To the reader: each result here is what a machine-learned model estimates the named functional would give, not a calculation or measurement. Some random noise has been added.

The dopant segregation energy (positive if the dopant prefers the semiconductor interior to every interface site) that surrogate r²SCAN assigns to a single platinum interstitial at the buried interface of Na-covered Si(001) (remark: an idealized interface) is about -1.6 eV.
The surrogate r²SCAN data give the interface segregation energy (referenced to the dopant inside the semiconductor, negative if the best interface site attracts it) for substitutional phosphorus on the Ge site at the interface between Mo3Si and Ge(001) (remark: an idealized interface) as -1.7 eV.
Based on surrogate HSE06, the binding energy (positive if they attract) (between neutral defects) for the Be<sub>Ge</sub>-Cr<sub>i</sub> complex in zinc-blende Si<sub>0.5</sub>Ge<sub>0.5</sub> (alloy in an ordered configuration) is estimated at 1.7 eV.
In the surrogate HSE06 description of interstitial Ni next to interstitial Sc in wurtzite AlN (P63mc), the pair binding energy for neutral defects (positive means attraction) is about 2.1 eV.
The table lists the surrogate HSE06 binding energy (neutral pair from neutral constituents, energy released on pairing) for the (Zr$_{Ce}$ + Ba$_{Ce}$) complex in ceria (CeO$_2$) (Fm$\bar{3}$m) as about 3.2 eV.
We report the surrogate HSE06 trapping energy (energy released when the neutral cluster binds one more neutral interstitial) for the SiV cluster in Ge after capturing an extra platinum atom between lattice sites as about 4.6 eV.
Surrogate HSE06 predicts the pair binding energy for neutral pair from neutral constituents (positive = bound) for the (Pt_{Zn}–Ag_{Zn}) defect complex in monoclinic InGaZnO₄ (P2/m, chemically ordered alloy) to be about 2.6 eV.
Within the surrogate HSE06 approximation, the pair binding energy for neutral defects (isolated defects minus complex) for Cl_S-Se_S in 2H-WS2 takes the value 0.4 eV.
For a system consisting of the interface between Ag(001) and Ta-terminated ε-TaN-structured TaN(0001) containing titanium at a dose of 6.0e14 cm^-2 (remark: this method has passed no lab check, and failed one on pairs that react), the surrogate r2SCAN+rVV10 work of separation (relaxed separated slabs minus the joined interface, per unit area, with the impurity on its preferred side) is about 3.4 J/m².
The surrogate r²SCAN number for the best-site segregation energy of boron on a host lattice site at an interface site in the Sb/SiGe(110) stack (remark: an idealized interface) is -0.7 eV.
For Mg on Al's site next to Sc on Al's site in theta-Al2O3 (C2/m), the surrogate HSE06 binding energy for neutral pair from neutral constituents (isolated defects minus complex) is 1.1 eV.
The interfacial work of separation (both surfaces relaxed, impurity retained by the one that binds it more strongly) for the Ir(111)/SrF2(110) stack with 9.6 atoms of chlorine per square nanometre between the layers (remark: not checked against measurements), according to surrogate r²SCAN, is 0.1 J/m².
Note on the Ir(111)/GaN(10-10) junction incorporating 0.88 ML of phosphorus (remark: this method failed its lab check): work of adhesion (energy per area to part the interface into relaxed surfaces, leaving the impurity where the energy is lower) with surrogate r2SCAN+rVV10 is about 1.4 J/m².
When the F_i-Se_P complex in zincblende GaP (F-43m) is treated with surrogate HSE06, the binding energy (positive if they attract) (between neutral defects) is 2.5 eV.
Modelling the dopant-decorated vacancy S4V in α-germanium with a single hydrogen interstitial attached with surrogate HSE06, one finds that the incremental binding energy (separate cluster and interstitial minus the combined complex, all neutral) is about 1.76 eV.
